Machine-learning estimates, not calculations

Compound, Symmetry, Case, Theory, Result
alpha-quartz SiO2, P3221, copper interstitial defect neighboring beryllium on the silicon site, estimated HSE06, association energy (energy released on pairing) for Be_Si⁰ + Cu_i¹⁺ -> (Be_Si–Cu_i)¹⁺ 3.18 eV
baddeleyite-type HfO2, -, titanium on the hafnium site neighboring tantalum on the hafnium site, estimated HSE06, association energy (energy released on pairing) for Ta_Hf¹⁺ + Ti_Hf⁰ -> (Ta_Hf–Ti_Hf)¹⁺ 0.08 eV